# A fitted model's guesses

Formula & Symmetry & System & Theory & Remark & Result \\
\hline
Nd3Fe6H8 & I41/a & - & ML-r2SCAN & 4f moments left out & energy change from FM to the most stable non-FM ordering -15 meV per magnetic atom \\
stannite-type Cu2HgSnTe4 & - & - & ML-r2SCAN & - & minimum plasma frequency 0.4 eV \\
SrZnO2 & Pna21 & - & ML-r2SCAN & - & vibrational free energy F_vib at T = 50 K 50 meV/atom \\
RbTlSnBr6 & P312 & - & ML-r²SCAN+rVV10 & - & predicted minimum direct band gap 2.3 eV \\
Cs3CaTa5O15 & I-4 & - & ML-r2SCAN & - & polaron binding energy for electrons 228 meV \\
Bi2Ca3Pd4 & P21/c & - & ML-r2SCAN & - & minimum plasma frequency 1.5 eV \\
amorphous Zr87Y13 oxynitride with 23% N & - & - & ML-r²SCAN+rVV10 & a learned potential made the glass & cation coordination number (mean) 6.2 \\
Te2OCl2 & C2/m & - & ML-HSE06+D3 & - & predicted minimum direct band gap 2.2 eV \\
Zn3Fe3GeAs2 & P-62m & - & ML-r2SCAN & - & σ_abs/V for a small spherical nanoparticle in water at λ = 400–700 nm 12 μm²/μm³ \\
Pd2Ru3Sn & Cmmm & - & ML-r2SCAN & - & unscreened plasma energy (minimum over polarisation directions) 3.5 eV \\
ZnIn2SnP4 & Pmn21 & - & ML-r²SCAN+rVV10 & - & bulk modulus B 71 GPa \\
Lu7Ni2As2 & Imm2 & - & ML-r2SCAN & probably metallic, and in good metals electrons carry most of the heat & minimum lattice thermal conductivity κ_min 0.54 W m⁻¹ K⁻¹ \\
PdPtCuGa & Fmmm & - & ML-r2SCAN & - & interband imaginary permittivity ε″ at 5 eV 6.4 \\
Hf2Nb14AgIrRuPt9 & P4/mmm & - & ML-r2SCAN & - & imaginary part of the relative permittivity at 633 nm 28 \\
Ba2Zr7O16 & R-3 & hydrogen interstitial defect, in the growth that favours it most & ML-r²SCAN with HSE06 band edges & further charges may be stable & energy of formation for net charge +1 with the electron chemical potential at the VBM -2.1 eV \\
MgZnS2 & R3m & neutral Mg vacancy, Mg-rich & ML-r²SCAN+rVV10 & - & ΔM_net 0.0 μ_B \\